Surrogate-model predictions

Crystal & Space group & System & Method & Result \\
\hline
zircon-type ZrSiO$_4$ & - & Ta–La defect pair (Ta$_{Zr}$–La$_{Zr}$) & ML-estimated DFT-HSE06 & E$_{bind}$ for Fermi energy at mid-gap (isolated defects minus complex) 0.37 eV \\
gallium(III) phosphide & - & La–F defect pair (La$_{Ga}$–F$_{P}$) & estimated DFT-HSE06 & E$_{bind}$ for (F$_{P}$-La$_{Ga}$)$^{2+}$ from F$_{P}^{2+}$ + La$_{Ga}^{0}$ (isolated defects minus complex) 1.08 eV \\
cadmium(II) telluride & - & Si–B defect pair (Si$_{Cd}$–B$_{Cd}$) & ML-predicted DFT-HSE06 & E$_{bind}$ for Fermi energy at mid-gap (isolated defects minus complex) -0.33 eV \\
hafnium zirconate & Pc, monoclinic & N–vacancy defect pair (N$_{i}$–V$_{O}$), ordered alloy & ML-DFT-HSE06 & E$_{bind}$ for (V$_{O}$-N$_{i}$)$^{+}$ from V$_{O}^{2+}$ + N$_{i}^{-}$ (isolated defects minus complex) 2 eV \\